Estimates for ideal, clean interfaces

crystal & theory & remark & work of separation W$_{sep}$ [J/m²] \\
\hline
hexagonal PbI$_{2}$(0001) [4H polytype]/tetragonal TeO$_{2}$(110) interface & ML-predicted r2SCAN+rVV10 & - & 0.19 \\
tetragonal TaP(001)/CaFe2O4-type SrY$_{2}$O$_{4}$(001) interface & ML-predicted r2SCAN+rVV10 & this method failed a lab check: work of separation & 2.49 \\
tetragonal Cs$_{2}$HgO$_{2}$(001)/rhombohedral CuFeO$_{2}$(01$\bar{1}$2) interface & ML-predicted r2SCAN+rVV10 & - & 0.37 \\
tetragonal ZrH$_{2}$(112)/tetragonal YB$_{4}$(001) interface & ML-predicted r2SCAN+rVV10 & - & 3.56 \\
P21/c MoO2(100) on R3m NiS(11-20) & ML-predicted r2SCAN+rVV10 & - & 0.81 \\
Pt(001) on Ta-ended Ta2B(001) (CuAl2 structure) & ML-predicted r2SCAN+rVV10 & this method has passed no lab check, and failed one on pairs that react & 6.32 \\
P63/mmc TaS2(0001) on I4/mmm Pt2Si(112) & ML-predicted r2SCAN+rVV10 & - & 1.12 \\
I-42d AgAlS2(110) on Fm-3m NaF(100) & ML-predicted r2SCAN+rVV10 & - & 0.41 \\
orthorhombic Ti$_{3}$B$_{4}$(001)/anti-Ruddlesden-Popper Ca$_{4}$P$_{2}$O(001) interface & ML-predicted r2SCAN+rVV10 & this method failed a lab check: work of separation & 1.16 \\
Fd-3m Fe3O4(111) on Fm-3m La(111) & ML-predicted r2SCAN+rVV10 & - & 2.7 \\
hexagonal Sr$_{3}$GaN$_{3}$(0001)/cubic CdF$_{2}$(111) interface & ML-predicted r2SCAN+rVV10 & - & 1.5 \\
Im-3m Ta(100) on I4/mcm TlInTe2(110) & ML-predicted r2SCAN+rVV10 & this method failed a lab check: work of separation & 2.4 \\
antifluorite Rh$_{2}$P(110)/cubic MgAg(100) interface & ML-predicted r2SCAN+rVV10 & - & 2.64 \\
trigonal Ta$_{2}$C(01$\bar{1}$1)/cubic ZrRh$_{3}$(110) interface & ML-predicted r2SCAN+rVV10 & - & 4.94 \\
Hf(0001) on Ti-ended Ti3SiC2(0001) (312 MAX structure) & ML-predicted r2SCAN+rVV10 & this method has passed no lab check, and failed one on pairs that react & 4.08 \\
cubic TiPtGe(110)/tetragonal Cu$_{2}$ZnSiTe$_{4}$(110) interface & ML-predicted r2SCAN+rVV10 & - & 1.74 \\
orthorhombic RbO(011)/half-Heusler LiAlSi(110) interface & ML-predicted r2SCAN+rVV10 & - & 0.27 \\
P2/c ScNbO4(110) on Fm-3m Cs2TeCl6(110) & ML-predicted r2SCAN+rVV10 & - & 0.29 \\
fcc Cu(110)/orthorhombic NiGe(011) interface & ML-predicted r2SCAN+rVV10 & - & 2.83 \\
Im-3m W(111) on Fm-3m CaTe(100) & ML-predicted r2SCAN+rVV10 & this method failed a lab check: work of separation & 1.31 \\
rhombohedral Sr$_{2}$NBr(0001)/monoclinic BiO$_{2}$(111) interface & ML-predicted r2SCAN+rVV10 & - & 0.8 \\
bcc Cs(110)/orthorhombic CaAg(001) interface & ML-predicted r2SCAN+rVV10 & - & 0.51 \\
orthorhombic Si$_{2}$N$_{2}$O(110)/cubic CaTe(100) interface & ML-predicted r2SCAN+rVV10 & - & 0.91 \\
tetragonal Y$_{2}$BiO$_{2}$(103)/cubic MgAu(110) interface & ML-predicted r2SCAN+rVV10 & - & 1.18 \\